At the ML-r²SCAN level, SrRbIF₆ (C2/c) shows a conduction-band effective mass of 4.7 mₑ. According to ML-r²SCAN, V₂Ti₃Zr₄O₁₆ (Pmn2₁) has a conduction-band effective mass of 6.2 mₑ.